Co2Si(001) on a BaS(100) substrate | ML-r2SCAN+rVV10 with HSE06 band edges (remark: this method failed a lab check) | electron Schottky barrier 0.7 eV
NiSi(011) on a PbF2(111) substrate | ML-r2SCAN+rVV10 with HSE06 band edges (remark: this method failed a lab check) | electron Schottky barrier 1.7 eV